Machine-learning estimates, not calculations

{"formula": "P63/mmc Ti2AlC(0001) on Fm-3m LiCl(100)", "xc": "surrogate r²SCAN+rVV10", "remark": "this method failed a lab check: work of separation", "work of separation [J/m²]": 0.76}
{"formula": "Hf (0001) deposited on CeO₂ (110)", "xc": "surrogate r²SCAN+rVV10", "remark": "this method failed a lab check: a work of adhesion's change between two substrates", "work of separation [J/m²]": 3.29}
{"formula": "MgPd (100) (Pm3̄m)/YCu₅ (101̄0) (P6/mmm) junction", "xc": "surrogate r²SCAN+rVV10", "work of separation [J/m²]": 3.45}
{"formula": "InN (101̄0) (P6₃mc)/Ag₂O₃ (110) (Fdd2) junction", "xc": "surrogate r²SCAN+rVV10", "work of separation [J/m²]": 2.54}
{"formula": "TiAl (101) deposited on Zr-terminated SrZrO₃ (010)", "xc": "surrogate r²SCAN+rVV10", "remark": "this method failed a lab check: a work of adhesion's change between two substrates", "work of separation [J/m²]": 1.56}
{"formula": "Pnnm NiSb2(010) on I-42d CuInS2(103)", "xc": "surrogate r²SCAN+rVV10", "remark": "this method failed a lab check: work of separation", "work of separation [J/m²]": 0.97}
{"formula": "Ge (110) (Fd3̄m)/ZnSiAs₂ (101) (I4̄2d) junction", "xc": "surrogate r²SCAN+rVV10", "work of separation [J/m²]": 1.37}
{"formula": "C (111) (Fd3̄m)/Mg₃Sb₂ (101̄1) (P3̄m1) junction", "xc": "surrogate r²SCAN+rVV10", "work of separation [J/m²]": 1.82}